Rough figures, taken from calculations and perturbed at random

Compound  Symmetry  Case  Functional  Remark  Result
diamond (C)  -  Sn_C substitution paired with an extra, interstitial C atom  approximate HSE06  Sn_C–C_i(0) may not be converged; Sn_C–C_i(-1) may not be converged  0/-1 level relative to the VBM 3.43 eV
monoclinic HfO2  -  Sn replacing a Hf atom paired with a Ti atom occupying a Hf site  approximate HSE06  -  thermodynamic charge transition level (0/-1) from the valence band 3.44 eV
4H-SiC  -  Ga_Si substitutional defect in the first coordination shell of O occupying one C site  approximate HSE06  -  0/-1 charge-state transition energy above the VBM 2.44 eV
bixbyite In2O3  -  nearest-neighbour pair of one Zr atom in place of a host In atom and one N atom in place of a host O atom  approximate HSE06  N_O–Zr_In(+3) has rearranged away from the named sites  thermodynamic charge transition level (+3/+2) from the valence band 0.45 eV
θ-Al2O3  -  F_O-H_i pair  approximate HSE06  -  energy of the 0/-2 transition above the valence band top 6.52 eV
h-BN  -  one Be atom in place of a host B atom adjacent to Mg occupying one B site  approximate HSE06  the host may rearrange around Be_B–Mg_B(+1); Be_B–Mg_B(0) has rearranged away from the named sites  energy of the +1/0 transition above the valence band top 0.12 eV
silicon  -  Pt atom occupying a Si site  approximate HSE06  -  energy of the 0/-1 transition above the valence band top 1.05 eV
HfZrO4  Pc  Sc_Hf-Y_Hf complex, an ordered alloy  approximate HSE06  the host may rearrange around Sc_Hf–Y_Hf(+1)  energy of the +1/0 transition above the valence band top 0.38 eV